Learned estimates of DFT results for real and hypothetical materials (not first-principles results)

an ML model of a learned potential run on amorphous Sb80Al12Y8 oxide finished: density (d) = 4.37 g/cm^3
ML-r²SCAN run on Y2Ti2As2N in I4/mmm, No. 139 finished: plasma frequency = 2.67 eV
ML-r²SCAN+rVV10 run on bilayer Nb2CuSe4 (remark: this method failed a lab check) finished: W_sep = 0.402 J/m^2
ML-r²SCAN+rVV10 run on amorphous Sb30Se42Te28 (remark: a learned potential made the glass) finished: energy of formation from the elements = -0.08 eV atom⁻¹
ML-r²SCAN run on (100) InTaO4 surface in I4_1md, No. 109 finished: VBM depth below vacuum = 7.64 eV
an ML model of a dielectric-dependent hybrid+SOC run on PbTiO3/BiAlxSc1−xO3 (x = 0.75), coherently strained to (001)-oriented GdScO3 (remark: this method failed a lab check) finished: conduction band offset of BiAl0.75Sc0.25O3 with respect to PbTiO3 = 0.27 eV
ML-r²SCAN with HSE06 band edges run on LiGe2(AsO4)3 in R-3c, No. 167, F_{O} defect, growth conditions most conducive to defect formation (remark: further charges may be stable) finished: formation energy (EF = Eg/2) = 0.63 eV
ML-r²SCAN run on ScLa3F6 in I4/m finished: me* = 2.05 m₀